Estimated by a model fitted to DFT

We ran surrogate r2SCAN+rVV10 on tetragonal TiSb2(112) with an A15 Cr3Si(111) overlayer and found that its work of separation W_sep is 3.58 J/m².
When tetragonal AgGaS2(101) with a cubic Co2MnGa(110) overlayer is calculated with surrogate r2SCAN+rVV10 (remark: this method failed a lab check: work of separation), the work of separation W_sep is 1.72 J/m².
When tetragonal FePt(001) with a cubic Co2MnGa(110) overlayer is calculated with surrogate r2SCAN+rVV10, the work of separation W_sep is 4.8 J/m².
When cubic Laves phase LuIr2(111) with a body-centered cubic Mo(100) overlayer is calculated with surrogate r2SCAN+rVV10, the work of separation W_sep is 4.81 J/m².
We ran surrogate r2SCAN+rVV10 on cubic Ge(110) with an orthorhombic PtO2(010) overlayer and found that its work of separation W_sep is 3.07 J/m².
We ran surrogate r2SCAN+rVV10 on tetragonal ZnSnAs2(110) with a cubic ScNiSb(110) overlayer and found that its work of separation W_sep is 2.1 J/m².
We ran surrogate r2SCAN+rVV10 on B1 KF(100) with a tetragonal ZrSiS(001) overlayer (remark: this method failed a lab check: work of separation) and found that its work of separation W_sep is 0.23 J/m².
When P6/mmm YGa2(11-20) on P63/mcm Zr5Ge3(0001) is calculated with surrogate r2SCAN+rVV10, the work of separation W_sep is 2.83 J/m².
We ran surrogate r2SCAN+rVV10 on TiAl3-type NbGa3(001) with a B1 HoS(100) overlayer and found that its work of separation W_sep is 2.14 J/m².
We ran surrogate r2SCAN+rVV10 on monoclinic Al2Ge2O7(11-1) with a cubic RuAl(110) overlayer (remark: this method failed a lab check: work of separation) and found that its work of separation W_sep is 1.37 J/m².
We ran surrogate r2SCAN+rVV10 on Pt3Sn(111) deposited on YB2(10−11) (remark: this method has passed no lab check, and failed one on pairs that react) and found that its work of separation W_sep is 3.24 J/m².
We ran surrogate r2SCAN+rVV10 on tetragonal Ti5Te4(110) with a cubic PdCu3(100) overlayer and found that its work of separation W_sep is 1.77 J/m².
We ran surrogate r2SCAN+rVV10 on P6/mmm BaAg5(0001) on P-3m1 Co2AlSi2(0001) and found that its work of separation W_sep is 2 J/m².
When rhombohedral Sb2Te3(0001) with a tetragonal Fe2B(001) overlayer is calculated with surrogate r2SCAN+rVV10 (remark: this method failed a lab check: work of separation), the work of separation W_sep is 1.73 J/m².
When Rh(111) deposited on V-terminated VB2(0001) is calculated with surrogate r2SCAN+rVV10 (remark: this method has passed no lab check, and failed one on pairs that react), the work of separation W_sep is 6.19 J/m².
When monoclinic In2Ge2O7(010) with an orthorhombic TiGe2(111) overlayer is calculated with surrogate r2SCAN+rVV10 (remark: this method failed a lab check: work of separation), the work of separation W_sep is 1.36 J/m².